Surrogate-model predictions

TiAl(101)/LiYF4(101) (scheelite type) interface by surrogate r²SCAN+rVV10 (remark: this method failed a lab check: a work of adhesion's change between two substrates) -> work of separation 0.7 J/m²
P63/mmc WB2(0001) on Pnma BaCO3(100) by surrogate r²SCAN+rVV10 (remark: this method failed a lab check: work of separation) -> work of separation 1.14 J/m²
Pm-3m Ti3AlC(111) on P4/mbm Hf3Si2(111) by surrogate r²SCAN+rVV10 -> work of separation 4.34 J/m²
Fm-3m ZrN(100) on Fmmm Rb2P3(001) by surrogate r²SCAN+rVV10 (remark: this method failed a lab check: work of separation) -> work of separation 0.3 J/m²
cubic YMg(111)/cubic SrTiO3(110) junction by surrogate r²SCAN+rVV10 (remark: this method failed a lab check: work of separation) -> work of separation 1.71 J/m²
Fd-3m LuIr2(100) on P-43m Cu3NbS4(100) by surrogate r²SCAN+rVV10 (remark: this method failed a lab check: work of separation) -> work of separation 2.14 J/m²
Ta(110)/LaInO3(010) (orthorhombic perovskite type) interface by surrogate r²SCAN+rVV10 (remark: this method failed a lab check: a work of adhesion's change between two substrates) -> work of separation 3.58 J/m²
cubic NaCl(110)/rhombohedral AlF3(10-14) junction by surrogate r²SCAN+rVV10 -> work of separation 0.72 J/m²
cubic TmMg(100)/tetragonal HfO2(001) junction by surrogate r²SCAN+rVV10 (remark: this method failed a lab check: work of separation) -> work of separation 2.72 J/m²
ε-Cu15Si4(110)/bcc K(110) junction by surrogate r²SCAN+rVV10 -> work of separation 1.23 J/m²
P42/nmc HfO2(001) on R-3m CaGa2As2(10-14) by surrogate r²SCAN+rVV10 -> work of separation 0.59 J/m²
fcc Cu(110)/cubic MgRh2O4(110) junction by surrogate r²SCAN+rVV10 (remark: this method failed a lab check: work of separation) -> work of separation 2.85 J/m²
Im-3m W(100) on P63/m Nb3Te4(10-10) by surrogate r²SCAN+rVV10 -> work of separation 2.83 J/m²
hexagonal Mg(0001)/trigonal IrGe4(10-10) junction by surrogate r²SCAN+rVV10 -> work of separation 1.76 J/m²
cubic PtSn2(111)/monoclinic Cu2SnS3(010) junction by surrogate r²SCAN+rVV10 (remark: this method failed a lab check: work of separation) -> work of separation 0.93 J/m²
tetragonal Mo5Si3(110)/fcc Pd(110) junction by surrogate r²SCAN+rVV10 -> work of separation 4.89 J/m²